Rough figures, taken from calculations and perturbed at random.

Approximate r²SCAN | O-site N neighboring an Al vacancy defect (NO–VAl) in rhombohedral perovskite LaAlO3 | metastable (2-/3-) thermodynamic transition level above the valence band edge | about 0.84 eV
Approximate r²SCAN puts the partition energy in Al0.5Ga0.5As relative to GaAs for the P-on-As substitutional defect at the interface of Al0.5Ga0.5As on (001)-oriented GaAs (1.56×10¹⁴ cm⁻²) at 0.02 eV.
Our approximate r²SCAN estimate of the Q (diffusion) for In migration by the vacancy mechanism in Ta (Im-3m, bcc, on Ta's site, paired with a vacancy of Ta) is 3.61 eV.
Note on Sn migration by the vacancy mechanism in ZnS (F-43m, zinc-blende, on Zn's site, paired with a vacancy of Zn, charge 0): 3D migration barrier with approximate r²SCAN is 1.5 eV.
In this work, the E(solute at interface) − E(solute in bulk Si0.25Ge0.75) for S in place of Ge or Si at the interface of Ge on Si0.25Ge0.75(001) (1.59×10¹⁴ per cm²) (remark: the alloy is an ordered stand-in) at the approximate HSE level is about 0.00 eV.
What does approximate HSE give for the pairing energy (neutral defects, isolated defects minus complex) of Si on La's site next to Sr on La's site in hexagonal La2O3 (P-3m1)? about 4.67 eV.
The value we adopt for the approximate HSE segregation energy relative to bulk silicon of substitutional Se on Ge or Si sites at the Si0.5Ge0.5/Si(001) interface (1.69×10¹⁴ cm⁻²) (remark: the alloy is an ordered stand-in) is 0.0 eV.
In this work, the pairing energy ((v_N-v_Si)[-] formed from v_N[+] + v_Si[2-], isolated defects minus complex) for a N vacancy defect neighboring a Si vacancy defect (VN–VSi) in Si2N2O (Cmc21, orthorhombic) (remark: v_N–v_Si(-1) can rearrange into a lower defect; v_N–v_Si can rearrange into a lower defect; v_N can rearrange into a lower defect; the host may rearrange around v_Si(-2); v_Si can rearrange into a lower defect) at the approximate r²SCAN level is 5.09 eV.
The segregation energy at the most favourable site for I in the Ag matrix (T = 850 K), according to approximate r²SCAN, is about -0.83 eV.
Q: What is the approximate HSE (0/-) thermodynamic transition level below the conduction band edge for Sn on Ge's site next to a vacancy of Si in zinc-blende SiGe (F-43m, an ordered alloy)? A: about 0.7 eV.
For reference, the approximate r²SCAN lowest obtained energy ΔE_min at 4.31 Å defect spacing and charge 0, measured from the closest-pair configuration for F on O's site next to Ga on Zr's site in monoclinic ZrO2 (P21/c) is 0.30 eV.
For a system consisting of O-site C neighboring Hf-site Zr (CO–ZrHf) in ferroelectric orthorhombic HfO2, the approximate HSE pairing energy (neutral defects, isolated defects minus complex) is -0.32 eV.
System: amorphous Al2Hf2O7/InGaAs2 (remark: a learned potential made the glass; this method failed its lab check); functional: approximate r2SCAN with hybrid band edges; conduction-band edge of the insulator above that of the semiconductor: about 2.9 eV.
The predicted upper bound for the barrier height of long-range 3-D migration for B interstitial migration in bulk 2H-WSe2 (P63/mmc, hexagonal, 1+ charge state), using approximate r²SCAN, is 1.74 eV.
Going by approximate r2SCAN+rVV10, the work of separation W_sep for tetragonal Ba2OTe(001) on a monoclinic HfZrO4(001) [ferroelectric hafnia (100)] substrate should be 1.02 J m-2.
The entry for Fm-3m SrS(100) on R-3m Tl2O(0001) records the approximate r2SCAN+rVV10 with HSE06 band edges valence-band edge of the film above that of the substrate as about -0.27 eV.
Approximate PBE0 metastable acceptor ionization energy (0/-) for F on O's site in α-quartz SiO2 (P3221): about 5.18 eV.
